Properties predicted by machine learning for real and hypothetical materials (not simulated directly).

In0.125Ga0.875As0.125Sb0.875/Ga0.375In0.625P heterojunction grown on InP(001) by ML-HSE06 + SOC (remark: this method failed a lab check) -> barrier height for electrons going from In0.125Ga0.875As0.125Sb0.875 to In0.625Ga0.375P -0.26 eV
Al0.3125Ga0.6875P0.6875Sb0.3125/GaP0.125As0.875 heterojunction grown on GaAs(001) by ML-HSE06 + SOC (remark: this method failed a lab check) -> barrier height for electrons going from Al0.3125Ga0.6875P0.6875Sb0.3125 to GaAs0.875P0.125 -0.18 eV
Si0.21875Ge0.6875Sn0.09375/Ge0.0625Si0.9375 heterojunction grown on GaAs(001) by ML-HSE06 + SOC (remark: this method failed a lab check) -> barrier height for electrons going from Si0.21875Ge0.6875Sn0.09375 to Si0.9375Ge0.0625 -0.67 eV
CdTe/Cd0.6875Mg0.3125Se0.125Te0.875 heterojunction grown on Zn0.4375Mg0.5625Te(110) by ML-HSE06 + SOC (remark: this method failed a lab check) -> barrier height for electrons going from CdTe to Cd0.6875Mg0.3125Se0.125Te0.875 0.09 eV
Ge0.90625Si0.09375/In0.125Al0.3125Ga0.5625As0.5625P0.4375 heterojunction grown on Si0.75Ge0.25(001) by ML-HSE06 + SOC (remark: this method failed a lab check) -> barrier height for electrons going from Si0.09375Ge0.90625 to In0.125Al0.3125Ga0.5625As0.5625P0.4375 0.09 eV
Al0.5Ga0.5As0.125Sb0.875/Ga0.375In0.625As heterojunction grown on InP(001) by ML-HSE06 + SOC (remark: this method failed a lab check) -> barrier height for electrons going from Al0.5Ga0.5As0.125Sb0.875 to In0.625Ga0.375As -1.03 eV
In0.4375Ga0.5625As/ZnSe0.625Te0.375 on InP(001) by ML-HSE06 + SOC (remark: this method failed a lab check) -> barrier height for electrons going from In0.4375Ga0.5625As to ZnSe0.625Te0.375 0.77 eV
Ga0.375In0.625As/MgSe heterojunction grown on InP(001) by ML-HSE06 + SOC (remark: this method failed a lab check) -> barrier height for electrons going from In0.625Ga0.375As to MgSe 1.12 eV
Ge0.90625Sn0.09375/Si0.5Ge0.5 on Si0.5Ge0.5(001) by ML-HSE06 + SOC (remark: this method failed a lab check) -> barrier height for electrons going from Ge0.90625Sn0.09375 to Si0.5Ge0.5 -0.14 eV
Cd0.6875Zn0.3125Se/ZnTe heterojunction grown on ZnTe(001) by ML-HSE06 + SOC (remark: this method failed a lab check) -> barrier height for electrons going from Zn0.3125Cd0.6875Se to ZnTe 1.24 eV
Ga0.9375Al0.0625N/In0.125Al0.4375Ga0.4375N heterojunction grown on GaN(0001) by ML-HSE06 + SOC (remark: this method failed a lab check) -> barrier height for electrons going from Al0.0625Ga0.9375N to In0.125Al0.4375Ga0.4375N 0.04 eV
Ga0.8125In0.1875P/Al0.875Ga0.125As0.9375P0.0625 heterojunction grown on GaAs(001) by ML-HSE06 + SOC (remark: this method failed a lab check) -> barrier height for electrons going from In0.1875Ga0.8125P to Al0.875Ga0.125As0.9375P0.0625 -0.05 eV
Cd0.3125Zn0.6875Se/Zn0.75Mg0.25S0.25Se0.75 heterojunction grown on GaAs(110) by ML-HSE06 + SOC (remark: this method failed a lab check) -> barrier height for electrons going from Zn0.6875Cd0.3125Se to Zn0.75Mg0.25S0.25Se0.75 0.34 eV
In0.25Ga0.75As0.3125Sb0.6875/AlSb0.4375As0.5625 heterojunction grown on ZnTe(001) by ML-HSE06 + SOC (remark: this method failed a lab check) -> barrier height for electrons going from In0.25Ga0.75As0.3125Sb0.6875 to AlAs0.5625Sb0.4375 0.47 eV
Mg0.25Cd0.75S/Al0.75In0.25Sb heterojunction grown on AlN(001) by ML-HSE06 + SOC (remark: this method failed a lab check) -> barrier height for electrons going from Cd0.75Mg0.25S to In0.25Al0.75Sb 0.21 eV
AlSb0.25As0.75/Hg0.1875Mg0.8125S0.6875Se0.3125 heterojunction grown on GaAs0.5P0.5(110) by ML-HSE06 + SOC (remark: this method failed a lab check) -> barrier height for electrons going from AlAs0.75Sb0.25 to Hg0.1875Mg0.8125S0.6875Se0.3125 -0.03 eV
GaAs0.0625P0.8125Sb0.125/Al0.4375Ga0.5625As0.4375P0.5Sb0.0625 heterojunction grown on InP(001) by ML-HSE06 + SOC (remark: this method failed a lab check) -> barrier height for electrons going from GaAs0.0625P0.8125Sb0.125 to Al0.4375Ga0.5625As0.4375P0.5Sb0.0625 0.13 eV
GaAs/In0.4375Al0.125Ga0.4375As heterojunction grown on GaAs(110) by ML-HSE06 + SOC (remark: this method failed a lab check) -> barrier height for electrons going from GaAs to In0.4375Al0.125Ga0.4375As -0.14 eV
In0.8125Al0.1875As0.4375Sb0.5625/Al0.8125In0.1875Sb heterojunction grown on InAs(001) by ML-HSE06 + SOC (remark: this method failed a lab check) -> barrier height for electrons going from In0.8125Al0.1875As0.4375Sb0.5625 to In0.1875Al0.8125Sb 0.79 eV
Ge/In0.625Al0.25Ga0.125As0.3125P0.6875 heterojunction grown on Ge(001) by ML-HSE06 + SOC (remark: this method failed a lab check) -> barrier height for electrons going from Ge to In0.625Al0.25Ga0.125As0.3125P0.6875 0.11 eV
Si/Ge0.125Si0.875 heterojunction grown on Si0.9375Ge0.0625(001) by ML-HSE06 + SOC (remark: this method failed a lab check) -> barrier height for electrons going from Si to Si0.875Ge0.125 0.07 eV
CdS/MgS0.75Te0.25 on Zn0.5625Mg0.4375Se(001) by ML-HSE06 + SOC (remark: this method failed a lab check) -> barrier height for electrons going from CdS to MgS0.75Te0.25 1.39 eV
In0.1875Ga0.8125As0.0625Sb0.9375/In0.0625Al0.9375As0.375Sb0.625 heterojunction grown on In0.0625Al0.9375Sb(001) by ML-HSE06 + SOC (remark: this method failed a lab check) -> barrier height for electrons going from In0.1875Ga0.8125As0.0625Sb0.9375 to In0.0625Al0.9375As0.375Sb0.625 0.47 eV
Cd0.5625Mg0.4375S0.875Te0.125/Cd0.4375Zn0.5625Se heterojunction grown on GaSb(001) by ML-HSE06 + SOC (remark: this method failed a lab check) -> barrier height for electrons going from Cd0.5625Mg0.4375S0.875Te0.125 to Zn0.5625Cd0.4375Se -0.27 eV
GaAs/Si0.84375Ge0.15625 on Si0.6875Ge0.3125(001) by ML-HSE06 + SOC (remark: this method failed a lab check) -> barrier height for electrons going from GaAs to Si0.84375Ge0.15625 -0.42 eV
In0.1875Al0.8125As/In0.5625Al0.4375P on InP(110) by ML-HSE06 + SOC (remark: this method failed a lab check) -> barrier height for electrons going from In0.1875Al0.8125As to In0.5625Al0.4375P -0.17 eV
Al0.3125In0.6875P/ZnTe0.3125Se0.6875 heterojunction grown on GaAs(110) by ML-HSE06 + SOC (remark: this method failed a lab check) -> barrier height for electrons going from In0.6875Al0.3125P to ZnSe0.6875Te0.3125 0.01 eV
Ga0.5625In0.4375P/InP0.9375As0.0625 heterojunction grown on GaAs(110) by ML-HSE06 + SOC (remark: this method failed a lab check) -> barrier height for electrons going from In0.4375Ga0.5625P to InAs0.0625P0.9375 -0.32 eV
In0.1875Ga0.8125Sb/In0.1875Al0.25Ga0.5625Sb on InP(001) by ML-HSE06 + SOC (remark: this method failed a lab check) -> barrier height for electrons going from In0.1875Ga0.8125Sb to In0.1875Al0.25Ga0.5625Sb 0.10 eV
Mg0.8125Zn0.1875S/Ga0.4375In0.5625P heterojunction grown on GaAs(001) by ML-HSE06 + SOC (remark: this method failed a lab check) -> barrier height for electrons going from Zn0.1875Mg0.8125S to In0.5625Ga0.4375P -0.41 eV
Al0.75In0.25N/Ga0.75In0.25N heterojunction grown on AlN(0001) by ML-HSE06 + SOC (remark: this method failed a lab check) -> barrier height for electrons going from In0.25Al0.75N to In0.25Ga0.75N -0.68 eV
MgS/Si0.0625Ge0.9375 on GaAs(001) by ML-HSE06 + SOC (remark: this method failed a lab check) -> barrier height for electrons going from MgS to Si0.0625Ge0.9375 -0.50 eV